Surrogate-model predictions for known or invented materials (not first-principles results)

crystal  symmetry  functional  direction-averaged linear expansion coefficient α<sub>L</sub>(300 K) computed with the r2SCAN functional [×10⁻⁶ K⁻¹]
La<sub>2</sub>Y<sub>18</sub>Er<sub>3</sub>Co<sub>2</sub>Sn<sub>28</sub>  P1  ML-r²SCAN, quasi-harmonic to first order  12